ML-DFT-r2SCAN gives amorphous P56Ta44 oxide (remark: a learned potential made the glass) a static relative permittivity ε_r of 10.5.

ML-DFT-r2SCAN gives amorphous Al42H29N29 at 1.985 g/cm³ (remark: a learned potential made the glass) a static relative permittivity ε_r of 6.88.

ML-DFT-r2SCAN gives a-Ca25.1Hf18.2O47N9.6 (remark: a learned potential made the glass) a static relative permittivity ε_r of 16.0.

ML-DFT-r2SCAN predicts that a-Li58.1Sr6.5O35.5 (remark: a learned potential made the glass) has a static relative permittivity ε_r of 9.3.

ML-DFT-r2SCAN gives amorphous Ag25Ga46S29 (remark: a learned potential made the glass) a static relative permittivity ε_r of 20.3.

ML-DFT-r2SCAN gives a-Pb31.7Ba8.7Bi7.7O51.9 (remark: a learned potential made the glass) a static relative permittivity ε_r of 17.2.

ML-DFT-r2SCAN predicts that amorphous tantalum-silicon-antimony (17 at.% Ta, 71 at.% Si and 12 at.% Sb) (remark: a learned potential made the glass) has a static relative permittivity ε_r of 18.4.

ML-DFT-r2SCAN gives a-Zn24.9Hf9.2Mg6.1Sn3.5O56.3 (remark: a learned potential made the glass) a static relative permittivity ε_r of 14.7.

ML-DFT-r2SCAN gives amorphous Hf62N18Zr11Al9 oxide (remark: a learned potential made the glass) a static relative permittivity ε_r of 18.1.

ML-DFT-r2SCAN predicts that amorphous Zn49Sn36Si11Ga4 oxide (remark: a learned potential made the glass) has a static relative permittivity ε_r of 13.0.

ML-DFT-r2SCAN gives a-Si20.2Ti7.5Ta6.5O53.9N11.8 (remark: a learned potential made the glass) a static relative permittivity ε_r of 9.3.

ML-DFT-r2SCAN predicts that a-Al28.3Mg9Ti3.7O58.9 (remark: a learned potential made the glass) has a static relative permittivity ε_r of 9.8.

ML-DFT-r2SCAN gives amorphous titanium-tellurium-selenium (47 at.% Ti, 25 at.% Te and 28 at.% Se) (remark: a learned potential made the glass) a static relative permittivity ε_r of 19.5.

ML-DFT-r2SCAN predicts that a-ITO (Sn:In = 53:47) (remark: a learned potential made the glass) has a static relative permittivity ε_r of 15.4.

ML-DFT-r2SCAN predicts that amorphous Hf55La27S18 oxide (remark: a learned potential made the glass) has a static relative permittivity ε_r of 17.3.

ML-DFT-r2SCAN gives a-Ca28.8Si14.2O57.1 (remark: a learned potential made the glass) a static relative permittivity ε_r of 10.7.